Values estimated by a neural network for possibly hypothetical materials.

compound	space group	case	theory	remark	result
KIn2VN4	P3121	-	ML-DFT-r2SCAN	-	isotopically pure average lattice thermal conductivity at 300 K (r2SCAN, BTE) 5 W/mK
P4̄m2 AlInAs₂ (100) [zincblende (110)] on a P4̄m2 Ga₂AsP (100) [zincblende (110)] substrate, lattice match 2	-	-	ML-r2SCAN+rVV10	this method failed a lab check	separation work 1.8 J m⁻²
Ga₃In₂Cd₃Al₆Si₃As₁₇	#113	-	ML-DFT-r2SCAN	-	estimated band-gap energy 1.2 eV
Nb₂TaO₆	#60	-	ML-DFT-r2SCAN	-	shear modulus 84 GPa
R3m MoS₂ (0001)/I4/m Ba₂CaWO₆ (110) heterostructure	-	-	ML-r2SCAN+rVV10 with HSE06 band edges	-	valence band step from Ba₂CaWO₆ to MoS₂ 1.0 eV
MgZr3N4	I4/mmm	-	ML-r2SCAN+rVV10	-	bare plasma frequency ωpl 5.8 eV
BaGeF₄	#129	Ti_Ge defect, in the growth that favours it most	ML-r2SCAN+rVV10 with HSE06 band edges	further charges may be stable	energy of defect formation with the Fermi level at the gap centre 1.9 eV
P4/mmm MnPd(110) on Fm-3m LaMg3(110), fit 4	-	-	ML-r2SCAN+rVV10	this method failed a lab check	separation work 2.6 J m⁻²
Ti₄GeRh₇	#24	-	ML-DFT-r2SCAN	-	ρ(300 K) 77 μΩ·cm
a-Si₀.₄₆Mg₀.₃₈Sc₀.₁₆O₁.₅₄	-	-	an ML model of a learned potential	-	density 2.8 g/cm3
Rh₁₂Sc₂Si₇	#174	-	ML-DFT-r2SCAN	-	bare plasma frequency ωpl 2.0 eV
4H-SiC (0001̄) with an Os overlayer	-	-	ML-DFT-r2SCAN	-	areal energy density of the interface 2.0 J m⁻²
amorphous Fe70P30 oxide	-	-	ML-r2SCAN+rVV10	a learned potential made the glass	E 71 GPa
NiB₃	#4	(010) facet	ML-DFT-r2SCAN	-	work function 5.2 eV
a-Al₀.₆Sc₀.₄O₁.₅ gate dielectric on monolayer MoSe₂	-	-	ML-r2SCAN with hybrid band edges	a learned potential made the glass; this method failed a lab check	CBO (Al₀.₆Sc₀.₄O₁.₅ relative to MoSe₂) 2.1 eV
interface of β-AlGaO₃ with β-AlIn₀.₅Ga₀.₅O₃ (substrate: β-Al₁.₅Ga₀.₅O₃(010))	-	-	an ML model of a dielectric-dependent hybrid+SOC	this method failed a lab check	conduction band step from β-AlGaO₃ to β-AlIn₀.₅Ga₀.₅O₃ -1.3 eV